Estimated by a model fitted to DFT

estimated r²SCAN run on hexagonal La2O3, interstitial Ta diffusion, net charge +4 finished: migration barrier = 1.87 eV
surrogate HSE run on cubic Y2O3 (Ia-3), Ta on Y's site next to a vacancy of O (remark: shallow levels aren't counted) finished: transition level above valence band (+3/+2) = 3.4 eV
ML-predicted HSE run on alpha-GaN, P-for-N substitution complexed with the Ni interstitial (P(N)–Ni(i)) (remark: shallow levels aren't counted) finished: transition level above valence band (+1/0) = 1.87 eV
ML-estimated HSE run on fluorite-type CaF2, Sc–vacancy pair moving on the Ca sublattice, singly negative finished: migration barrier = 2.49 eV
estimated HSE run on monoclinic HfO2 (P21/c), interstitial O next to interstitial vanadium (V, which isn't a vacancy) finished: binding energy (positive if they attract) (O_i(-2) + vanadium_i(-1) → O_i–vanadium_i(-3)) = -0.02 eV
ML-HSE run on cubic BAs (F-43m, no. 216), Na-for-B substitution complexed with a S-for-As substitution (NaB–SAs) finished: binding energy (positive if they attract) (Na_B(0) + S_As(+1) → Na_B–S_As(+1)) = 1.34 eV
ML-HSE run on cubic InP (F-43m, no. 216), O-for-P substitution complexed with the Li interstitial (O(P)–Li(i)) finished: binding energy (positive if they attract) (between neutral defects) = 0.58 eV
surrogate r²SCAN run on fluorite-type CoSi2, F–vacancy pair moving on the Co sublattice finished: migration barrier = 3.08 eV
ML-predicted HSE run on zinc blende GaSb, La-for-Ga substitution complexed with the Sb vacancy (LaGa–VSb) finished: binding energy (positive if they attract) (Fermi level at the conduction band's bottom) = 1 eV
surrogate HSE run on diamond cubic Si (Fd-3m), Ag on Si's site next to interstitial vanadium (V, which isn't a vacancy) (remark: shallow levels aren't counted) finished: transition level above valence band (0/-1) = 0.92 eV
surrogate r²SCAN run on diamond-cubic Ge, Se–vacancy pair moving on the Ge sublattice, singly negative finished: migration barrier = 1.22 eV
ML-estimated HSE run on zinc blende GaP (F-43m, no. 216), Hf-for-Ga substitution complexed with the Cr interstitial (Hf(Ga)–Cr(i)) finished: binding energy (positive if they attract) (Hf_Ga(+1) + Cr_i(0) → Hf_Ga–Cr_i(+1)) = 0.37 eV